- barium tetrafluorostannate (BaSnF4) (P4/nmm), interstitial hydrogen atom (H(i)), in the growth that favours it most: ML-r2SCAN+rVV10 with HSE06 band edges (remark: further charges may be stable) formation energy with the Fermi level at midgap 1.39 eV
- FeAgTa2 (P4/mmm), (111) surface: ML-DFT (r2SCAN) workfunction 4.46 eV
- (11$\bar{2}$0)-oriented La$_{19}$Zn$_{8}$Ag$_{2}$ surface (R3m): ML-DFT-LDA surface energy σ 1.00 J/m²
- Rh$_{4}$SbTe$_{3}$ (P6$_{3}$/mmc): ML-DFT (r2SCAN) estimated E$_{gap}$ 0.00 eV
- Nb2Se3 on diamond(001): ML-DFT (r2SCAN) γ$_{int}$ 4.43 J/m²
- crystalline Ta3Be on amorphous Al2O3: ML-DFT (r2SCAN) (remark: a learned potential made the glass) work of adhesion W$_{ad}$ for rigid separation 3.45 J/m²
- I4/mmm Th2N2Te(101) on P42/mnm MgF2(101): ML-r2SCAN+rVV10 with HSE06 band edges VBO (Th$_{2}$N$_{2}$Te − MgF$_{2}$) 6.45 eV
- (100)-oriented Sc$_{6}$ON$_{5}$Br surface (P4$_{2}$/m): ML-r2SCAN+rVV10 surface energy σ 1.31 J/m²
- a-Y$_{0.51}$Si$_{0.33}$Al$_{0.16}$O$_{1.665}$: ML-r2SCAN+rVV10 (remark: a learned potential made the glass) E 103 GPa
- CaIn$_{4}$O$_{7}$ (C2/c), at 300 K: ML-DFT (r2SCAN) k$_{L}$ (no isotope scattering) 4.6 W/mK
- Ge3Ir2S3 (R-3), P on S's site: ML-hybrid DFT (HSE06) (remark: further charges may be stable) acceptor ionization energy (0/-1) 0.00 eV
- HgBe$_{2}$S$_{3}$ (Cmc2$_{1}$): ML-r2SCAN and r2SCAN+rVV10 ε(0) 10.6
- BaHf (Cmcm), neutral Hf vacancy, Hf-rich: ML-DFT (r2SCAN) E$_{f}$ 1.42 eV
- Ge$_{12}$H$_{9}$F$_{3}$N$_{2}$Si (P$\bar{1}$): ML-r2SCAN+rVV10 m$_{h}$* 1.01 m0
- Yb/O-terminated diamond(110) stack: ML-DFT (r2SCAN) γ$_{int}$ -3.57 J/m²
- Sn(100)/ZnO(11$\bar{2}$0): ML-r2SCAN+rVV10 with HSE06 band edges n-SBH -0.14 eV
- KCu$_{2}$AsS$_{3}$ (P$\bar{1}$): ML-r2SCAN+D4 E$_{f}$ -0.53 eV atom⁻¹
- CuI (F$\bar{4}$3m), Te substituting for I: an ML model of the study of a defect (r2SCAN, against HSE06's band edges) (remark: further charges may be stable) E$_{form}$ (mid-gap Fermi level, growth conditions favoring the defect) 0.00 eV
- Zn2InSbN4 (I-4), interstitial Sb: ML-hybrid DFT (HSE06) (remark: further charges may be stable) acceptor ionization energy (0/-1) 1.65 eV
- Sb$_{2}$SeS$_{2}$ in bilayer form: ML-r2SCAN+rVV10 (remark: this method failed a lab check) W$_{sep}$ 0.287 J/m²
- largely disordered Mg$_{3}$Mo gate electrode on ZrO$_{2}$: ML-DFT (r2SCAN) (remark: a learned potential made the glass) work of adhesion W$_{ad}$ for rigid separation 2.83 J/m²
- a-Ti$_{0.53}$Sc$_{0.27}$Si$_{0.2}$O$_{1.865}$: an ML model of a learned potential mass density ρ$_{m}$ 3.75 g/cm^3
- Sr16Ti7IrO31F (P4mm): ML-r2SCAN+U (remark: without LO-TO splitting) ω$_{max}$(Γ) 806 1/cm
- (02$\bar{2}$1)-oriented Zn$_{2}$S surface (P$\bar{3}$m1): ML-r2SCAN+rVV10 workfunction 4.35 eV
- GeS$_{2}$ (I$\bar{4}$2d), Cl substituting for S: ML-r2SCAN+rVV10 with HSE06 band edges (remark: further charges may be stable) (+1/0) donor level above the valence band 2.08 eV
- Rb$_{3}$Pb$_{2}$NpS$_{6}$ (C2/m): ML-r2SCAN+rVV10 average electron effective mass 10.8 m0
- Fm-3m Pd(100) on Cmc21 BaMgF4(010): ML-r2SCAN+rVV10 (remark: this method failed a lab check) ideal work of separation 0.56 J/m²
- (100)-oriented YSc$_{2}$Sb$_{9}$Te$_{12}$Se$_{6}$ surface (P2$_{1}$): ML-r2SCAN+rVV10 ionization potential (IP) 5.18 eV
- Ag7Nb8O24 (P2), neutral O vacancy, O-rich: ML-DFT (r2SCAN) E$_{f}$ 0.78 eV
- BaAg$_{6}$In$_{6}$ (Immm): ML-DFT (r2SCAN) plasma energy ħω_p 4.75 eV
- Na$_{4}$La$_{4}$TeS$_{7}$O$_{32}$ (P1), at 300 K: ML-DFT (r2SCAN) k$_{L}$ (no isotope scattering) 0.75 W/mK
- (10$\bar{1}$1)-oriented Ba$_{3}$SrNi$_{2}$Pt$_{2}$O$_{12}$ surface (P321), from the bulk band edges: ML-hybrid DFT (HSE06) ionization potential (IP) 5.44 eV